Machine-learning estimates, not calculations

Task: estimate the estimated r2SCAN result for Cr migration by the vacancy mechanism in SiC (P63mc) (4H, on C's site, paired with a vacancy of C, charge +2).
Answer: migration barrier 5.64 eV